Estimates for ideal, clean interfaces

At the ML-r2SCAN+rVV10 level, the FePt(001)/YP(100) interface shows a work of separation of 2.54 J/m². According to ML-r2SCAN+rVV10, the SrSn(111)/ZnCN2(110) interface (remark: this method failed a lab check: work of separation) has a work of separation of 0.74 J/m². According to ML-r2SCAN+rVV10, the ZrRu(100)/NiSb(10-10) interface has a work of separation of 3.01 J/m². According to ML-r2SCAN+rVV10, the cubic ZrO2(110)/MnTiO3(01-12) interface has a work of separation of 2.11 J/m². At the ML-r2SCAN+rVV10 level, the Cu2ZnSiTe4(001)/TmNiSb(100) interface shows a work of separation of 1.6 J/m².